Os(10-10)/1L α-In2Se3 (octahedral In down) contact by ML-r2SCAN+rVV10 => unrelaxed work of separation 3.94 J/m²
amorphous As29S71 by ML-r2SCAN+D3 (remark: a learned potential made the glass) => formation energy -0.01 eV/atom